Calculated results with some random noise added

The N_O-S_O complex in α-quartz SiO2 was studied in approximate HSE06 (remark: the host may rearrange around N_O–S_O(+3); N_O–S_O(+3) may not be converged; the host may rearrange around N_O–S_O(+2)), where its transition level above valence band (+3/+2) equals -0.05 eV.
In on the Ga sublattice directly beside one Mn atom in place of a host Ga atom in wurtzite GaN was studied in approximate HSE06, where its ε(0/-1) − E_V equals 1.78 eV.
Within approximate HSE06, a single O interstitial as a nearest neighbour of O at an interstitial site in Hf0.5Zr0.5O2 in hafnia's polar orthorhombic form, with Hf and Zr in alternate (001) planes (remark: O_i–O_i(-4) may not be converged) is found to have a ε(0/-4) above the valence band maximum of 2.4 eV.
B substituting for Si and B occupying one C site on neighbouring sites in 3C-SiC [F-43m] was studied in approximate HSE06, where its transition level above valence band (+1/0) equals 0.37 eV.
Within approximate HSE06, a complex of N on the O site and Y on the Hf site in polar orthorhombic HfO2 is found to have a transition level above valence band (+2/+1) of 1.59 eV.
A N atom at an interstitial site paired with interstitial O in diamond cubic Si [Fd-3m] was studied in approximate HSE06, where its position of the +1/-1 level above the VBM equals 0.93 eV.
Within approximate HSE06, substitutional germanium on the carbon sublattice paired with a vacancy on the carbon site in diamond is found to have a transition level above valence band (-1/-2) of 2.76 eV.
A nearest-neighbor pair of substitutional Cl on the O sublattice and an Al_Zr substitution in monoclinic ZrO2 was studied in approximate HSE06, where its thermodynamic charge transition level (0/-1) from the valence band equals 5.46 eV.
O on Se's site next to interstitial H in 2H-WSe2 was studied in approximate HSE06, where its thermodynamic charge transition level (+1/0) from the valence band equals 1.19 eV.
Within approximate HSE06, a complex of Si at a Zn site and a Sn atom occupying a Zn site in wurtzite ZnO (remark: Si_Zn–Sn_Zn(+4) may not be converged) is found to have a +4/+2 level relative to the VBM of 1.27 eV.
O on the N site beside O on the N site in h-BN [P63/mmc] was studied in approximate HSE06 (remark: the host may rearrange around O_N–O_N(-2)), where its -1/-2 level, VBM-referenced equals 4.87 eV.
Within approximate HSE06, a tellurium vacancy paired with a tellurium vacancy in zinc-blende ZnTe (remark: v_Te–v_Te can rearrange into a lower defect) is found to have a +4/+2 level relative to the VBM of -0.11 eV.
Within approximate HSE06, a complex of Bi at a Ge site and a vacancy on the Ge site in α-Ge is found to have a E(-2/-3) − E_VBM of 0.38 eV.
Within approximate HSE06, the S_N-V_Al complex in wurtzite AlN [P63mc] (remark: S_N–v_Al can rearrange into a lower defect) is found to have a location of ε(0/-1) above the valence band edge of 2.01 eV.
Within approximate HSE06, a V_O vacancy beside an indium atom occupying a tin site in litharge-type SnO is found to have a ε(+1/-1) − E_V of 0.44 eV.
The Sn_In-V_In pair in bixbyite In2O3 [Ia-3] was studied in approximate HSE06 (remark: the host may rearrange around Sn_In–v_In(+2); the host may rearrange around Sn_In–v_In(+1)), where its thermodynamic charge transition level (+2/+1) from the valence band equals 0.74 eV.